Estimated by a model fitted to DFT

{"formula": "I4/mmm WSi2(101) on a Pnnm OsAs2(010) substrate", "xc": "surrogate r²SCAN+rVV10", "remark": "this method failed a lab check: work of separation", "interfacial work of separation [J/m²]": 2.39}
{"formula": "Pm-3m LaAlO3(100) on Cmc21 Bi2GeO5(100)", "xc": "surrogate r²SCAN+rVV10", "interfacial work of separation [J/m²]": 2.23}
{"formula": "Fd-3m Pd13Te3(100) on Pm-3m TaIr3(100)", "xc": "surrogate r²SCAN+rVV10", "interfacial work of separation [J/m²]": 4.91}
{"formula": "Cmce CoGe2(201) on an I-4 Zr3Te(110) substrate", "xc": "surrogate r²SCAN+rVV10", "interfacial work of separation [J/m²]": 4.72}
{"formula": "P213 CoSi(110) on a R-3m B6As(10-11) substrate", "xc": "surrogate r²SCAN+rVV10", "remark": "this method failed a lab check: work of separation", "interfacial work of separation [J/m²]": 2.66}
{"formula": "Pm-3m TbZn(110) on P4/mbm Hf3Si2(110)", "xc": "surrogate r²SCAN+rVV10", "interfacial work of separation [J/m²]": 3.08}
{"formula": "Fm-3m HfN(100) on P4/mmm TiAl(001)", "xc": "surrogate r²SCAN+rVV10", "interfacial work of separation [J/m²]": 3.32}
{"formula": "C2/m TaAs2(20-1) on a C2/m Nb2Se(001) substrate", "xc": "surrogate r²SCAN+rVV10", "interfacial work of separation [J/m²]": 1.75}
{"formula": "I41/amd Mo2N(001) on a Fm-3m HgPo(100) substrate", "xc": "surrogate r²SCAN+rVV10", "interfacial work of separation [J/m²]": 2.3}
{"formula": "I4/mmm In(101) on Fm-3m Pt(110)", "xc": "surrogate r²SCAN+rVV10", "interfacial work of separation [J/m²]": 3.77}
{"formula": "P-3m1 BaMg2Bi2(0001) on a P-3m1 HfSe2(0001) substrate", "xc": "surrogate r²SCAN+rVV10", "interfacial work of separation [J/m²]": 0.38}
{"formula": "P63/mmc V2GaC(10-10) on a P63/mmc Hf(10-11) substrate", "xc": "surrogate r²SCAN+rVV10", "interfacial work of separation [J/m²]": 3.27}
{"formula": "Fm-3m Pd(110) on an I-42m V3S(110) substrate", "xc": "surrogate r²SCAN+rVV10", "interfacial work of separation [J/m²]": 3.64}
{"formula": "Im-3m Ta(111) on a R-3m RbSmSe2(10-11) substrate", "xc": "surrogate r²SCAN+rVV10", "remark": "this method failed a lab check: work of separation", "interfacial work of separation [J/m²]": 1.31}
{"formula": "Im-3m Mo(110) on Pm-3m YZn(110)", "xc": "surrogate r²SCAN+rVV10", "interfacial work of separation [J/m²]": 3.49}
{"formula": "P6/mmm ThNi2(0001) on Cmcm VB(001)", "xc": "surrogate r²SCAN+rVV10", "interfacial work of separation [J/m²]": 5.61}
{"formula": "P6/mmm LaGa2(0001) on a Pm-3m YZn(100) substrate", "xc": "surrogate r²SCAN+rVV10", "interfacial work of separation [J/m²]": 3.19}
{"formula": "Fm-3m TiC(100) on a Fd-3m ZnFe2O4(100) substrate", "xc": "surrogate r²SCAN+rVV10", "remark": "this method failed a lab check: work of separation", "interfacial work of separation [J/m²]": 1.92}
{"formula": "Fm-3m TaN(100) on an Ibam Ba2ZnAs2(010) substrate", "xc": "surrogate r²SCAN+rVV10", "remark": "this method failed a lab check: work of separation", "interfacial work of separation [J/m²]": 0.86}
{"formula": "Pm-3m YZn(110) on a Pnma Ir2Si(010) substrate", "xc": "surrogate r²SCAN+rVV10", "interfacial work of separation [J/m²]": 3.89}
{"formula": "W(110) on an YB-terminated YB2(11−21) substrate", "xc": "surrogate r²SCAN+rVV10", "remark": "this method has passed no lab check, and failed one on pairs that react", "interfacial work of separation [J/m²]": 4.48}
{"formula": "Fm-3m Ca(110) on a Pmc21 AlInN2(110) [wurtzite (10-10)] substrate", "xc": "surrogate r²SCAN+rVV10", "remark": "this method failed a lab check: work of separation", "interfacial work of separation [J/m²]": 2.37}
{"formula": "I4/mmm OsAl2(001) on an I4/mmm Ca4As2O(001) substrate", "xc": "surrogate r²SCAN+rVV10", "interfacial work of separation [J/m²]": 1.08}
{"formula": "P63/mmc Ti2InN(10-10) on a P63/mmc NbSe2(0001) substrate", "xc": "surrogate r²SCAN+rVV10", "interfacial work of separation [J/m²]": 1.38}